Compound; Symmetry; Case; Functional; Remark; Result
Pd2Ta; No. 62; Pd/Ta site exchange, charge: 0; ML-r²SCAN; -; energy to exchange two nearby atoms 1.5 eV
MoW2Sc; No. 129; (103) surface plane; ML-RPBE; -; adsorption energy of OH by RPBE -1.9 eV
PdCoLa2; No. 38; (131) surface plane; ML-r²SCAN; -; adsorption energy of H by r2SCAN -0.8 eV
hexagonal Co(0001) contact to cubic La2Hf2O7(110); -; -; ML-r²SCAN+rVV10 with HSE06 band edges; this method failed a lab check; electron barrier 2.4 eV
junction between β-Ga1.25Al0.75O3 and β-AlGaO3 grown on β-Ga2O3(010); -; -; an ML model of a dielectric-dependent hybrid+SOC; this method failed a lab check; electron barrier from the first layer into the second 0.3 eV
TiN(001) in contact with IrO2(110); -; -; ML-r²SCAN+rVV10; this method failed a lab check; work of separation 3.0 J/m²
Tl2HgSnS4; I-42m; -; ML-r²SCAN; -; shear modulus 12 GPa
Lu2O3-doped Nb2O5 glass (11 mol% Lu2O3); -; -; ML-r²SCAN+rVV10; a learned potential made the glass; Young's modulus 68 GPa
NF3; No. 62; (100) surface plane, from the bulk band edges; ML-r²SCAN; -; ionization potential 9.2 eV
Na4Mg2Ni2Sb3As; P-1; -; ML-HSE; -; predicted band gap 0.1 eV
ZrSi3/a-HfO2 gate stack; -; -; ML-r²SCAN; "a learned potential made the glass; this method failed a lab check"; effective work function 3.8 eV
LuAu4Pd; F-43m; -; ML-r²SCAN; -; bulk modulus 146 GPa